# A fitted model's guesses (not calculations)

Q: What does ML-DFT (r2SCAN) give for Al3NaK2O6 (P-4, tetragonal) (temp. 300 K)?
A: The LTC along the c-axis is 2.3 W/m·K.